# Output of a DFT surrogate for possibly hypothetical materials

[ML-DFT (r2SCAN)] Ca2LaFe2GaO8 (Pm): Debye temperature of the mean phonon frequency = 616 K
[ML-r2SCAN+U] Sr3LuMnCrO8 (Amm2): Debye temperature of the mean phonon frequency = 619 K
[ML-DFT (r2SCAN)] Rb3Li2AlMo4O16 (I-42d, no. 122): Debye temperature of the mean phonon frequency = 708 K
[ML-r2SCAN+rVV10] In2Se2Te (C2/m, no. 12): Debye temperature of the mean phonon frequency = 224 K
[ML-r2SCAN+rVV10] SbS2 (C2/m): Debye temperature of the mean phonon frequency = 357 K
[ML-DFT (r2SCAN)] La5Hf2O12 (C2/m, no. 12): Debye temperature of the mean phonon frequency = 529 K
[ML-DFT (r2SCAN)] Ti3C4 (R-3m, no. 166): Debye temperature of the mean phonon frequency = 906 K
[ML-DFT (r2SCAN)] BaLaSiP3 (P21): Debye temperature of the mean phonon frequency = 394 K
[ML-r2SCAN+rVV10] Hf2ZrFe3Sb2 (P1, no. 1): Debye temperature of the mean phonon frequency = 332 K
[ML-r2SCAN+rVV10] BaMn2O3 (Pm): Debye temperature of the mean phonon frequency = 497 K
[ML-DFT (r2SCAN)] RaHg2SnF8 (P2/m, no. 10): Debye temperature of the mean phonon frequency = 372 K
[ML-r2SCAN+rVV10] Mn3HgTe2Se2 (C2, no. 5): Debye temperature of the mean phonon frequency = 241 K
[ML-r2SCAN+rVV10] La2V5Sb3 (Cmcm, no. 63): Debye temperature of the mean phonon frequency = 301 K
[ML-DFT (r2SCAN)] BaTeO3 (R-3, no. 148): Debye temperature of the mean phonon frequency = 519 K
[ML-DFT (r2SCAN)] MgSiF6 (R-3, no. 148): Debye temperature of the mean phonon frequency = 753 K
[ML-DFT (r2SCAN)] K4SnO4 (P-31c, no. 163): Debye temperature of the mean phonon frequency = 443 K